BaZn3N2I2 (space group Pbca)
functional: ML-r2SCAN+rVV10
bulk modulus K: 48 GPa

Ba2LaRh (space group P4/nmm)
functional: ML-r2SCAN+rVV10
bulk modulus K: 18 GPa